# Machine-learning estimates for real and hypothetical materials (not calculations)

## triclinic C₁₆H₁₂FVO₂S (space group No. 2)
ML-r2SCAN+rVV10 results
hole effective mass m_h*: 13.6 m₀

## RbCa2HgGeF11 (space group F-43m)
ML-DFT-r2SCAN results
hole effective mass m_h*: 10.8 m₀

## Ba2SrPoO6 (space group R-3)
ML-r2SCAN+U results
hole effective mass m_h*: 3.3 m₀

## orthorhombic Li₂ZnTe₅Mo (space group No. 61)
ML-r2SCAN+rVV10 results
hole effective mass m_h*: 0.88 m₀

## cubic NaRa₄B₃N₆ (space group No. 229)
ML-DFT-r2SCAN results
hole effective mass m_h*: 1.14 m₀

## orthorhombic TlHf₂SbO₈ (space group No. 65)
ML-DFT-r2SCAN results
hole effective mass m_h*: 1.78 m₀

## monoclinic SrLa₂TeO₇ (space group No. 14)
ML-DFT-r2SCAN results
hole effective mass m_h*: 5.5 m₀

## triclinic Na₃ZrGa₂N₃O₁₁ (space group No. 2)
ML-DFT-r2SCAN results
hole effective mass m_h*: 7.7 m₀

## monoclinic Y₂ZrGeTe₆ (space group No. 5)
ML-r2SCAN+rVV10 results
hole effective mass m_h*: 0.47 m₀

## triclinic MnPb₄O₉ (space group No. 1)
ML-r2SCAN+U results
hole effective mass m_h*: 4.8 m₀

## monoclinic AuP₂ (space group No. 14)
ML-DFT-r2SCAN results
hole effective mass m_h*: 0.33 m₀

## triclinic K₅F₇ (space group No. 2)
ML-DFT-r2SCAN results
hole effective mass m_h*: 21.6 m₀

## rhombohedral NiMoF₆ (space group No. 148)
ML-r2SCAN+U results
hole effective mass m_h*: 15.1 m₀

## triclinic La₆SnGeO₈F₁₀ (space group No. 1)
ML-DFT-r2SCAN results
hole effective mass m_h*: 7.1 m₀

## monoclinic Ba₂Ca₂Zr₂Ge₃O₁₄ (space group No. 15)
ML-DFT-r2SCAN results
hole effective mass m_h*: 5.1 m₀

## C16H12MnN8 (space group P-1)
ML-r2SCAN+rVV10 results
hole effective mass m_h*: 14.4 m₀

## monoclinic KMnCl₄ (space group No. 15)
ML-r2SCAN+U+rVV10 results
hole effective mass m_h*: 5.9 m₀

## K3HTe (space group Pm-3m)
ML-r2SCAN+rVV10 results
hole effective mass m_h*: 1.62 m₀

## rhombohedral Cs₂K₇Po₃AsBr₂₄ (space group No. 160)
ML-r2SCAN+rVV10 results
hole effective mass m_h*: 2.64 m₀

## trigonal MgBr₂ (space group No. 164)
ML-r2SCAN+rVV10 results
hole effective mass m_h*: 1.72 m₀

## hexagonal Na₃Ca₃AlSb₄ (space group No. 186)
ML-r2SCAN+rVV10 results
hole effective mass m_h*: 0.37 m₀

## triclinic Y₂MoO₆ (space group No. 2)
ML-DFT-r2SCAN results
hole effective mass m_h*: 3.4 m₀

## Cs2ThBr4Cl2 (space group C2/m)
ML-r2SCAN+rVV10 results
hole effective mass m_h*: 2.24 m₀

## tetragonal Cd₅In₂S₈ (space group No. 119)
ML-DFT-r2SCAN results
hole effective mass m_h*: 1.12 m₀

## monoclinic Li₂Tm₂B₂TeO₁₀ (space group No. 14)
ML-DFT-r2SCAN results
hole effective mass m_h*: 11.6 m₀

## monoclinic C₁₆H₂₁N₃ (space group No. 9)
ML-DFT-r2SCAN results
hole effective mass m_h*: 12.2 m₀

## orthorhombic ordered K₁.₅Na₀.₅Se (space group No. 72)
ML-r2SCAN+rVV10 results
hole effective mass m_h*: 4.9 m₀

## monoclinic C₂₂H₂₇Cl₂NPb (space group No. 5)
ML-r2SCAN+rVV10 results
hole effective mass m_h*: 6.7 m₀

## orthorhombic PoCeAgS₃ (space group No. 63)
ML-r2SCAN+rVV10 results
hole effective mass m_h*: 7.2 m₀

## triclinic C₂₆H₂₂MnN₁₂ (space group No. 2)
ML-r2SCAN+rVV10 results
hole effective mass m_h*: 17.9 m₀

## monoclinic Li₂Zn₂AuF₇ (space group No. 14)
ML-DFT-r2SCAN results
hole effective mass m_h*: 3.3 m₀

## triclinic C₂₄H₃₂N₆BaY₁₂ (space group No. 2)
ML-r2SCAN+rVV10 results
hole effective mass m_h*: 3.7 m₀